Calculated results with some random noise added

Formula; Symmetry; Case; Functional; Remark; Result
SiC; F4̄3m; diffusion of the Se(Si)-V(Si) complex, 3C, q=0, unpaired electrons: 2; approximate r²SCAN; In r2SCAN the search met a form with two or more host atoms on other elements' sites, 1.6 eV under the path's top; migration energy (E_m) for three-dimensional transport 5.47 eV
monoclinic HfO₂; -; interstitial N adjacent to Nb incorporated on the Hf sublattice (Nᵢ–Nb(Hf)); approximate HSE06; "Nb_Hf–N_i(-3) can rearrange into a lower defect; Nb_Hf–N_i can rearrange into a lower defect"; (−3/−4) level relative to the valence band maximum 4.73 eV
diamond cubic Si; -; substitutional Sn atom adjacent to a substitutional B atom (Sn(Si)–B(Si)); approximate HSE06; -; E_bind (> 0 is attractive) for neutral pair from neutral constituents 0.08 eV
InGaZnO₄ (indium gallium zinc oxide); P2/m; Zn-on-Ga antisite defect adjacent to Li incorporated on the Zn sublattice (Zn(Ga)–Li(Zn)), ordered alloy structure; approximate HSE06; -; E_bind (> 0 is attractive) for neutral pair from neutral constituents -0.02 eV
β-Ga₂O₃; -; N incorporated on the O sublattice adjacent to Cl incorporated on the O sublattice (N(O)–Cl(O)); approximate HSE06; Cl_O–N_O(+4) may not be converged; E_bind (> 0 is attractive) for (Cl(O)–N(O))⁺⁴ from Cl(O)⁺¹ + N(O)⁺³ -1.47 eV
alpha-quartz SiO2; P3221; Ge on Si's site next to N on O's site; approximate HSE06; -; (0/−1) level relative to the valence band maximum 3.28 eV